Estimates from a network trained on simulations for possibly hypothetical materials (not first-principles results).

Calculations on InGaSrTeSe in P-1, #2 with ML-HSE06 yield an estimated bandgap of 0.60 eV. With ML-r2SCAN+U+rVV10, we obtain for C4Cl8MnN2O6 in C2/c, #15 a m_h of 13.7 m0. Calculations on NiBe4TiO7 in F-43m with an ML model of an optimally tuned hybrid with spin-orbit coupling yield an estimated bandgap of 4.89 eV. Calculations on amorphous Si15.9B10Al9.6La6.3O33.2N25 with ML-r²SCAN (remark: a learned potential made the glass) yield a low-frequency dielectric constant of 9.8. With ML-r2SCAN with HSE06 band edges, we obtain for the vanadium vacancy in AgSnO(VO4) in C2/c, #15 (remark: further charges may be stable) a (+/0) thermodynamic transition level above the valence band edge of 0.68 eV. With ML-r²SCAN, we obtain for the (021) BaRb2HgF6 surface in Cmmm, #65 an IP of 5.77 eV. With ML-HSE06, we obtain for the (11-22) surface of Sb8ClO8F7 in P-62c (from the bulk band edges) an IP of 7.04 eV. With ML-r2SCAN+rVV10 with HSE06 band edges, we obtain for a film of scheelite-type HfGeO4(112) on orthorhombic PtGeSe(010) a valence-band offset (HfGeO4 minus PtGeSe) of -2.56 eV. Calculations on the Pt/SiGe(110) metal-semiconductor junction with ML-r2SCAN with HSE06 band edges (remark: this method failed a lab check) yield a Φ_Bn of 0.83 eV. Calculations on K2SbAgH4 in P1, #1 with ML-r²SCAN yield a m_h of 1.06 m0. Calculations on (Ce,Ta)O_x-inserted amorphous SiO2/HfO2 (inserted cations: 50% Ce, 50% Ta) with ML-r²SCAN (remark: a learned potential made the glass; this method failed a lab check; the HfO2 is largely crystalline) yield a V_t shift of -0.438 V. With ML-r²SCAN, we obtain for SrZrGa6O12 in R-3, #148 an E_f of -2.43 eV atom⁻¹. With ML-r²SCAN, we obtain for Ti4RhPd in Cmmm, #65 a shear modulus of elasticity of 68 GPa. Calculations on Cr3RhB3 in P4/mmm, #123 with ML-r2SCAN+rVV10 yield an estimated bandgap of 0.00 eV. Calculations on a nitrogen-for-selenium substitution in Cd2ZnTe2Se in Cmc21, #36 (at the chemical potential limit most favorable to the defect) with ML-r2SCAN+rVV10 with HSE06 band edges (remark: further charges may be stable) yield an E_form (E_F at midgap) of 2.09 eV. Calculations on AuHf2Se4S2 in R3m with ML-r2SCAN+rVV10 yield an estimated bandgap of 0.00 eV. With ML-r2SCAN+rVV10, we obtain for a dilute Sr solute in As in R-3m, #166 a solution energy E_sol (elemental solute reference) of -0.75 eV. With ML-r²SCAN, we obtain for the (110) surface of Y4ScS4 in I4/m a specific surface energy of 0.93 J m⁻². With ML-r2SCAN+rVV10, we obtain for 1L-PbI2/Rh(110) a work per unit area to rigidly separate the interface of 1.74 J m⁻². Calculations on SrHoN in Cc, #9 with ML-r2SCAN, quasi-harmonic to first order yield a r2SCAN-calculated average linear thermal expansivity at T = 300 K of 9.6 ppm/K. Calculations on TiRh3 on InAlP2(110) with ML-r2SCAN with HSE06 band edges (remark: this method failed a lab check) yield a Φ_Bn of 1.08 eV. Calculations on the (10-14) MnFe6Ni surface in R-3m, #166 with ML-r²SCAN yield a specific surface energy of 2.39 J m⁻². With ML-HSE06+SOC, we obtain for the InAs1−xPx (x = 0.9375)/InxAl1−xAs (x = 0.0625) heterojunction grown on In0.5625Al0.4375P(001) (remark: this method failed a lab check) a conduction-band offset (In0.0625Al0.9375As minus InAs0.0625P0.9375) of 0.40 eV. With ML-r²SCAN, we obtain for the (010) BaLuInO4 surface in Pca21, #29 an IP of 4.80 eV.